| formula | symmetry | case | theory | remark | result |
|---|---|---|---|---|---|
| Mn2ScGa | P4/mmm | - | ML-DFT-r2SCAN | - | shear modulus 52 GPa |
| CrIr3In4 | Im-3m | - | ML-r2SCAN+rVV10 | - | formation energy -0.12 eV per atom |
| triclinic CaLa8Ga7O24 | P-1 | (201)-oriented surface | ML-DFT-PBEsol | - | work function 6.12 eV |
| monoclinic YRb3O6 | C2/c | - | ML-r2SCAN+U | - | formation energy -1.73 eV per atom |
| P63/mmc Ru(10-10) on Cmcm YGe(010) | - | - | ML-r2SCAN+rVV10 | this method failed a lab check | work of separation 3.61 J/m² |
| orthorhombic CuGa2Si2O7F2 | Pnma | (Ga_Si + Si_Ga) defect complex, charge: 0 | ML-DFT-r2SCAN | - | energy to exchange two nearby atoms 1.80 eV |
| trigonal Zr2TiO6 | P321 | - | ML-DFT-r2SCAN | - | mean electron effective mass 4.4 electron masses |
| Mg2Er on Si(111), with segregated Ga | - | - | ML-DFT-r2SCAN | - | interface energy -0.22 J/m² |
| cubic OsNiPt2 | F-43c | - | ML-DFT-r2SCAN | - | shear modulus 115 GPa |
| monoclinic Gd2IrO6 | P2/c | missing Gd atom, at the chemical potential limit most favorable to the defect | ML-r2SCAN with HSE06 band edges | further charges may be stable | formation energy with Fermi level in mid gap 4.31 eV |
| amorphous Sr10Se90 | - | - | ML-r2SCAN+rVV10 | a learned potential made the glass | Young's modulus 14.5 GPa |
| interface between V3Pt and InAs(110) | - | - | ML-r2SCAN with HSE06 band edges | this method failed a lab check | electron barrier -0.42 eV |
| interface between Ta3B4 and GaN(0001) | - | - | ML-DFT-r2SCAN | - | interface energy 1.20 J/m² |
| GaN | P63/mmc | N on Ga's site, in the growth that favours it most | ML-r2SCAN+rVV10 with HSE06 band edges | further charges may be stable | formation energy with Fermi level in mid gap 7.73 eV |
| tetragonal Na5WSbS8 | P-4 | (101)-oriented surface | ML-DFT-r2SCAN | - | ionization potential 5.27 eV |
| Al0.5Sm0.5O1.09N0.27–4H-SiC interface | - | - | ML-r2SCAN with hybrid band edges | a learned potential made the glass; this method failed a lab check; 4f levels left out | electron barrier 0.41 eV |
| InV2W2O3F9 | R32 | (01-15) surface | ML-r2SCAN+U | - | surface energy 0.59 J/m² |
| MnFe4Co3Si4 | Pba2 | neutral Si vacancy, Si-rich | ML-DFT-r2SCAN | - | formation energy 2.13 eV |
| Y2Pt9Cu | P4/mmm | - | ML-DFT-PBEsol | - | resistivity at 300 K 28.9 μΩ cm |
| β-Al0.5In0.5GaO3/β-(Al0.75Ga0.25)2O3 interface, coherently strained to (−201)-oriented β-In0.5Ga1.5O3 | - | - | an ML model of a dielectric-dependent hybrid + SOC | this method failed a lab check | electron barrier from the first layer into the second 0.84 eV |
| amorphous Fe74Ti26 oxynitride with 32% N | - | - | ML-r2SCAN+rVV10 | a learned potential made the glass | density 4.99 g/cm³ |
| amorphous Ni27Fe43B30 | - | - | ML-DFT-r2SCAN | a learned potential made the glass | density 7.49 g/cm³ |
| ZnCdSe (Zn content 87.5%)/GaAsP (P content 18.75%) interface, coherently strained to (001)-oriented GaAs0.9375P0.0625 | - | - | ML-HSE06 + SOC | this method failed a lab check | hole barrier from the first layer into the second -0.77 eV |
| orthorhombic Al3AsTe3 | C2221 | temperature: 300 | ML-r2SCAN+rVV10 | - | mean lattice thermal conductivity with one isotope of each element at 300 K by the Boltzmann equation in r2SCAN 7.7 W/(m K) |
| orthorhombic barium orthogermanate (Ba2GeO4) | Pna21 | N dopant on an O site, at the chemical potential limit most favorable to the defect | ML-r2SCAN with HSE06 band edges | further charges may be stable | formation energy with Fermi level in mid gap 1.93 eV |
| rhombohedral Y2Ti2Co15 | R-3m | - | ML-PBEsol + SOC | - | resistivity at 300 K 49 μΩ cm |
| YAuGa | P63mc | - | ML-PBEsol + SOC | - | resistivity at 300 K 39.4 μΩ cm |
| Co(10-11) [P63/mmc]/SrMg2As2(10-11) [P-3m1] | - | - | ML-r2SCAN+rVV10 with HSE06 band edges | this method failed a lab check | electron barrier 0.53 eV |
| SiGe (Ge content 46.875%)/GaAs interface, coherently strained to (110)-oriented AlAs | - | - | ML-HSE06 + SOC | this method failed a lab check | hole barrier from the first layer into the second 0.24 eV |
| rhombohedral GaCrCl6 | R-3 | - | ML-r2SCAN+U and HSE06 | - | static dielectric constant 6.28 |
| 2L-PbAs2Te4 | - | - | ML-r2SCAN+rVV10 | this method failed a lab check | work of separation 0.342 J/m² |
| trigonal Ba2O(OH)2 | P-3m1 | - | ML-r2SCAN+rVV10 | - | formation energy -2.20 eV per atom |